Machine-learning estimates, not calculations

wurtzite GaN, interstitially diffusing H, q = -1
functional: estimated HSE06
diffusion barrier: 1.69 eV

α-Al2O3 (space group R-3c), V_O-Cu_i pair
functional: surrogate HSE06
remark: shallow levels aren't counted
(+1/0) level measured from the valence band maximum: 6.73 eV

4H-SiC, complex of Be at a Si site and In replacing a C atom
functional: surrogate HSE06
pair binding energy (Be_Si(0) + In_C(+2) → Be_Si–In_C(+2)): 3.38 eV

polar orthorhombic HfO2, -5 state of Lu_Hf bound to a nearest-neighbour Hf vacancy
functional: ML-estimated r2SCAN
hopping barrier for long-range diffusion: 2.93 eV

wurtzite AlN, V_N defect and a vacancy on the N sublattice on neighbouring sites
functional: ML-estimated HSE06
equilibrium binding energy at the conduction band's bottom: 0.53 eV

monoclinic ZrO2 (space group P21/c), V_Zr-F_i complex
functional: ML-HSE06
remark: shallow levels aren't counted
thermodynamic charge transition level (-3/-5) from the valence band: 2.71 eV